Machine-learning estimates, not calculations

| crystal | functional | remark | work of separation [J/m²] |
|---|---|---|---|
| Pmmn TaNi3(100) on Fm-3m La(100) | ML-predicted r2SCAN+rVV10 | - | 3.2 |
| cubic Pd(100)/tetragonal AgLaOS(102) stack | ML-predicted r2SCAN+rVV10 | this method failed a lab check: work of separation | 1.86 |
| monoclinic MoO2(100)/hexagonal Pd2Ge(11-21) stack | ML-predicted r2SCAN+rVV10 | - | 1.36 |
| orthorhombic TaNi3(010)/tetragonal Ir3Si(101) stack | ML-predicted r2SCAN+rVV10 | - | 5.32 |
| tetragonal OsAl2(101)/cubic RuTe2(110) stack | ML-predicted r2SCAN+rVV10 | - | 2.33 |
| rhombohedral PtCoO2(0001)/rhombohedral Ca2PI(0001) stack | ML-predicted r2SCAN+rVV10 | this method failed a lab check: work of separation | 1.27 |
| hexagonal WC(11-20)/orthorhombic LaFeO3(110) stack | ML-predicted r2SCAN+rVV10 | this method failed a lab check: work of separation | 2.57 |
| tetragonal BaO2(001)/tetragonal ZnCN2(110) stack | ML-predicted r2SCAN+rVV10 | - | 0.51 |
| tetragonal SnF4(001)/tetragonal CdGeAs2(100) stack | ML-predicted r2SCAN+rVV10 | - | 0.54 |
| rhombohedral GeSb2Te4(0001)/tetragonal ThCl4(100) stack | ML-predicted r2SCAN+rVV10 | - | 0.15 |
| orthorhombic Ni2Ge(100)/tetragonal CaGeN2(110) stack | ML-predicted r2SCAN+rVV10 | this method failed a lab check: work of separation | 1.89 |
| hexagonal Ta2AlC(0001)/tetragonal RuO2(110) stack | ML-predicted r2SCAN+rVV10 | - | 4.92 |